Approximate values from a learned model for materials that may not exist (not simulated directly):

* orthorhombic WCa3C3 (Cmcm): ML-r²SCAN interband ε2 (5 eV) 5.46
* trigonal GaAu6Ca2 (P-3m1): ML-r²SCAN interband ε2 (5 eV) 5.45
* AgAlZn (Cmcm): ML-r²SCAN interband ε2 (5 eV) 2.82
* HfZrMoSi (P4mm): ML-r²SCAN interband ε2 (5 eV) 11.2
* Y3InAs (C2/m): ML-r²SCAN+rVV10 interband ε2 (5 eV) 7.58
* monoclinic Ir3Fe5CrMn2Y (C2/m): ML-r²SCAN interband ε2 (5 eV) 8.31
* tetragonal Ga4AuNi5 (P4/mmm): ML-r²SCAN interband ε2 (5 eV) 9.9
* TbAgPb (P63mc): ML-r²SCAN interband ε2 (5 eV) 7.72
* Zr2As2SeS (Imm2): ML-r²SCAN interband ε2 (5 eV) 12.0
* monoclinic Cd2F5 (C2/c): ML-r²SCAN interband ε2 (5 eV) 0.451
* Mn5Co5Ir5Pt2Rh3 (I4/mmm): ML-r²SCAN interband ε2 (5 eV) 6.68
* orthorhombic Pd2CuCr (Pmmm): ML-r²SCAN interband ε2 (5 eV) 6.31